Machine-learning estimates, not calculations

Formula; Case; Method; Binding energy of the -1 complex [eV]
2H-WS2; nearest-neighbour pair of substitutional Lu on the W site and Te on the S sublattice; ML-HSE06; -0.12